(HfO2)0.747(Al2O3)0.205(ZrO2)0.048 glass | ML-r2SCAN (remark: a learned potential made the glass) | static dielectric constant: 16.1